ML-DFT-r2SCAN predicts that Zr4NiIr [I422] has an ε″ (interband, 5 eV) of 9.8.
ML-DFT-r2SCAN predicts that CuAg6Sn [C2/m] has an ε″ (interband, 5 eV) of 4.09.
ML-DFT-r2SCAN gives YSc6Mg [P-6m2] an ε″ (interband, 5 eV) of 4.43.
ML-DFT-r2SCAN gives In2Au8Mg [Pm, monoclinic] an ε″ (interband, 5 eV) of 4.32.